Properties predicted by machine learning for known or invented materials

We ran ML-r2SCAN with HSE06 band edges on a Mo3Ga contact to SiGe(001) (remark: this method failed a lab check) and found that its Schottky barrier height for electrons is 0.63 eV.
When In-Si-Sn-O glass (cation ratio In:Si:Sn = 75:17:8) is calculated with ML-r2SCAN+rVV10 (remark: a learned potential made the glass), the E_form is -2.00 eV/atom.
When Al-Si-Mg-O glass (cation ratio Al:Si:Mg = 57:34:9) is calculated with ML-r2SCAN with HSE06's shift (remark: a learned potential made the glass; this method failed a lab check), the predicted Tauc optical gap is 5.92 eV.
We ran ML-r2SCAN on a neutral vacant Mn site (Va_Mn) in Zr5Mn4N (zirconium manganese nitride) (Immm, orthorhombic) (Mn-rich chemical potentials) and found that its formation enthalpy is 1.53 eV.
We ran an ML model of a dielectric-dependent hybrid with spin–orbit coupling on the β-Al0.25In0.25Ga1.5O3/β-In0.5Al0.5GaO3 heterojunction, pseudomorphic on β-Al1.25Ga0.75O3(010) (remark: this method failed a lab check) and found that its valence band step from the second layer to the first layer is -0.22 eV.
We ran ML-r2SCAN+rVV10 with HSE06 band edges on CuGaS2(110) on a NaO(10-10) substrate and found that its valence band step from the substrate to the film is 1.08 eV.
When the (101) surface of LiSrAsO4 (Pnma) (from the bulk band edges) is calculated with ML-r2SCAN, the ionization potential (IP) is 6.00 eV.
When RbHgF4 (rubidium mercury fluoride) (Cmc2_1, orthorhombic) is calculated with ML-r2SCAN+rVV10, the heat of formation is -1.93 eV/atom.
We ran ML-r2SCAN+rVV10 on the (100) surface of Rb6Au2S (rubidium gold sulfide) (Pmmm, orthorhombic) and found that its electron work function is 2.07 eV.
When AlSeI (Pnma) (at 300 K) is calculated with ML-r2SCAN+rVV10, the isotopically pure κph is 1.77 W/(m·K).
When HfSe3(001) on a Ge(100) substrate is calculated with ML-r2SCAN+rVV10 with HSE06 band edges, the valence band step from the substrate to the film is -0.57 eV.
When interstitial Ga (Ga_i) in Li2HgTiTe2Se2 (C2, monoclinic) is calculated with an ML model of the study of a defect (r2SCAN+rVV10, against HSE06's band edges) (remark: further charges may be stable), the defect formation energy (DFE) with EF at the center of the band gap, under defect-favoring growth conditions is 1.63 eV.
When the (110) surface of Hf5Zr15Bi4 (F-43m) is calculated with ML-r2SCAN, the electron work function is 3.62 eV.
We ran ML-HSE06 with spin–orbit coupling on Al0.5Ga0.5P/AlAs0.4375P0.5625 on ZnTe(001) (remark: this method failed a lab check) and found that its conduction band step from the first layer to the second layer is 0.04 eV.
We ran an ML model of a learned potential on Si-Sc-O glass (cation ratio Si:Sc = 73:27) and found that its density is 2.51 g/cc.
We ran ML-r2SCAN+rVV10 on Tl3FeI6 (thallium iron iodide) (Cmc2_1, orthorhombic) and found that its predicted band gap Eg is 0.87 eV.